# A fitted model's guesses for possibly hypothetical materials

| Formula | Symmetry | System | Theory | Remark | Result |
|---|---|---|---|---|---|
| Si2B11P | Cmc2_1 | - | ML-r2SCAN | - | formation energy -0.14 eV per atom |
| Pmc2_1 AlGaN2(010) [wurtzite (10-10)] with a P4/nmm TaMoN(001) overlayer | - | - | ML-r2SCAN+rVV10 with HSE06 band edges | this method failed a lab check | n-SBH 1.87 eV |
| LiPd2La | Fm-3m | - | ML-r2SCAN | - | modulus of elasticity in shear 14.3 GPa |
| Mo2ZnZrSe4 | I-4 | - | ML-r2SCAN+rVV10 | without LO-TO splitting | highest optical phonon frequency at Γ 279 cm^-1 |
| Pbcn MgNb2O6(100) on I-42d CuPN2(101) | - | - | ML-r2SCAN+rVV10 | this method failed a lab check | work of separation (WoS) 1.78 J m⁻² |
| Pm-3m PrHg(110) on Fm-3m PrN(100) | - | - | ML-r2SCAN+rVV10 | this method failed a lab check | work of separation (WoS) 1.43 J m⁻² |
| a-Nb25.6Sr5.2O69.2 | - | - | ML-r2SCAN+rVV10 | a learned potential made the glass | E 63 GPa |
| ordered La2Se0.5S2.5 | Immm | neutral V_La defect, La-rich limit | ML-r2SCAN+rVV10 | - | energy of formation 8.87 eV |